Estimates, from a fitted model

We note that B1 Fe5 O9 has an ML-estimated melting point of 1800 K.

We note that Ba1 Ca5 Si5 has an ML-estimated melting point of 1600 K.

We note that CoH2 has an ML-estimated melting point of 880 K.

We note that Na6Pb2Se7 has an ML-estimated melting point of 870 K.